* P4/mmm BaNb4O6(001) on P42/mnm GeO2(100), fit 3: ML-r2SCAN+rVV10 with HSE06 band edges (remark: this method failed a lab check) electron barrier height -0.03 eV